Estimates for ideal, clean interfaces

With ML-r2SCAN+rVV10, we obtain for a LaPd3(100)/Pd13Te3(100) stack a work of separation per unit area of 3 J m⁻².
Calculations on a tetragonal MoO2(101)/HfW2(110) stack with ML-r2SCAN+rVV10 yield a work of separation per unit area of 4.1 J m⁻².
With ML-r2SCAN+rVV10, we obtain for Sr(111) on BaO-ended BaTiO3(001) (cubic perovskite structure) (remark: this method failed a lab check: a work of adhesion's change between two substrates) an interface separation energy of 0.44 J m⁻².
With ML-r2SCAN+rVV10, we obtain for NiAl(110) on ScN(001) (rock salt structure) (remark: this method failed its lab check) an interface separation energy of 1.23 J m⁻².